Estimates, from a fitted model

Columns: ML-estimated refractive index; ML-estimated band gap [eV]; ML-estimated characteristic Debye temperature [K]; ML-estimated polycrystalline shear modulus [gigapascals]
Cl$_5$Cs$_2$HgK is 1.6 3.96 123 6.3
cubic LiMn$_{1.7}$Zr$_{0.3}$O$_4$ (Fd$\bar{3}$m, no. 227) is 2.3 1.35 524 52
orthorhombic SnS$_{0.03}$Se$_{0.97}$ (Pnma, no. 62) is 4.4 0.88 190 19
BaBr$_2$K$_2$O$_7$ is 1.6 5.30 254 16
orthorhombic Ca$_5$F$_{22}$Pt$_3$ (P2$_1$2$_1$2, no. 18) is 1.5 3.45 263 18
Rb2AgNdF6 is 1.5 5.20 223 16
CdGeN$_2$ is 2.4 2.24 460 76
Cd$_7$H$_2$O$_{22}$S$_2$V$_4$ is 1.9 3.35 333 29
Rb2Mn2Te3O12 is 1.9 2.23 350 44
Nd2DySbO7 is 2.0 4.54 452 80
HfNiO$_6$SnSr is 2.0 3.32 457 80
Ba$_3$Cl$_2$Dy$_2$S$_5$ is 2.2 3.04 246 25
Al$_2$Ge$_3$Mn$_3$O$_{12}$ is 1.9 4.01 607 80
BrH$_3$O$_3$Zn$_2$ is 1.7 4.80 259 14
LiGaH2CO5 is 1.6 5.93 452 27
tetragonal H$_4$ILiO$_4$ (I4$_1$/a, no. 88) is 1.7 4.07 286 14